Learned estimates of DFT results for known or invented materials.

Nb-terminated NbB$_2$ (0001)–Re (0001) interface by ML-r2SCAN+rVV10 (remark: this method failed a lab check) -> W$_{sep}$ 5.8 J/m2